{"compound": "Sr2AuSi", "space_group": "P21/m", "method": "ML-r2SCAN", "G [GPa]": 20.4}
{"compound": "Y-Zr-Pd compound YZr2Pd9", "space_group": "P4/mmm", "method": "ML-r2SCAN", "G [GPa]": 82}
{"compound": "Nb7Te14W3Se6", "space_group": "R3", "method": "ML-r2SCAN+rVV10", "G [GPa]": 25.0}
{"compound": "Bi2Si2O7", "space_group": "Fd-3m", "method": "ML-r2SCAN+U", "G [GPa]": 113}
{"compound": "calcium magnesium manganese oxide CaMg6MnO8", "space_group": "P4/mmm", "method": "ML-r2SCAN", "G [GPa]": 110}
{"compound": "La-Cu-Al compound LaCuAl4", "space_group": "P-6m2", "method": "ML-r2SCAN", "G [GPa]": 50}
{"compound": "Ni2Pd6Pt", "space_group": "C2/m", "method": "ML-r2SCAN", "G [GPa]": 64}
{"compound": "hafnium titanium boride HfTiB3", "space_group": "Cmcm", "method": "ML-r2SCAN", "G [GPa]": 231}